Source of all values: a machine-learned model estimating the named method's output, not calculations or measurements. Some random noise has been added.

The predicted impurity-modified work of separation for platinum(111) on fluorite-structured strontium fluoride (110) with 5.7e14 F atoms per square centimetre trapped beneath the film (remark: not checked against measurements), using ML-predicted DFT (r2SCAN), is 0.5 J/m^2.
[ML-predicted DFT (r2SCAN)] The relaxed separation energy per unit area for α-MoB-structured molybdenum monoboride (112) coated with iron(110), with 5.2 atoms/nm² of Cl at the boundary (remark: not checked against measurements) is about 0.6 J/m^2.
ML-predicted DFT (r2SCAN) work of separation (relaxed, with the impurity staying on whichever surface gives the lower energy) for a film of titanium aluminide (101) on β-YF3-structured yttrium fluoride (010) with H impurities at 1.3e15 cm⁻² at the interface (remark: not checked against measurements): 0.15 J/m^2.
The predicted relaxed adhesion energy (work per area to split the interface, minimized over which surface keeps the impurity) for nickel monoaluminide (110) on tungsten carbide-structured molybdenum monocarbide (10-10) with 1.4e15 atoms/cm² of C where the two meet (remark: this method has passed no lab check, and failed one on pairs that react), using ML-predicted r2SCAN+rVV10, is 2.4 J/m^2.
Here the work of separation (relaxed separated slabs minus the joined interface, per unit area, with the impurity on its preferred side) for Pt3Sn(111) deposited over 5.6 atoms/nm² of Mn on O-terminated delafossite-structured PdCoO2(0001) (remark: not checked against measurements) is given by ML-predicted DFT (r2SCAN) as about 1.6 J/m^2.
In ML-predicted r2SCAN+rVV10, the relaxed adhesion energy (work per area to split the interface, minimized over which surface keeps the impurity) associated with the platinum(111)/rutile-structured ruthenium dioxide (110) stack with a sheet density of 7.7e14 F atoms per cm² between the layers (remark: this method has passed no lab check, and failed one on pairs that react) is 1.4 J/m^2.
We report the ML-predicted DFT (r2SCAN) relaxed work of separation for the gold(111)/rock salt-structured titanium nitride (110) interface after the addition of 11.2 atoms of O per square nanometre (remark: not checked against measurements) as 0.03 J/m^2.
If you need the relaxed work of separation (impurity left on the energetically preferred surface) for an interface holding 1.2e15 O atoms per square centimetre between silver(111) and tantalum nitride (001) (rock salt type) (remark: not checked against measurements), ML-predicted DFT (r2SCAN) gives 0.1 J/m^2.
In the case of the interface between palladium(001) and wolframite-structured indium tantalate (-111) containing an amount of Mg equivalent to 2/3 ML (remark: this method failed a lab check: a work of adhesion's change between two substrates), the work of separation (relaxed, with the impurity staying on whichever surface gives the lower energy) from ML-predicted r2SCAN+rVV10 is 2.3 J/m^2.
Within ML-predicted r2SCAN+rVV10, the film-substrate work of separation (including relaxation, with the impurity remaining on the surface where it is more stable) for the CuAu(101)/B-terminated aluminium diboride-structured niobium diboride (0001) stack with 10.0 atoms of Zr per square nanometre between the layers (remark: this method has passed no lab check, and failed one on pairs that react) comes to 4.20 J/m^2.
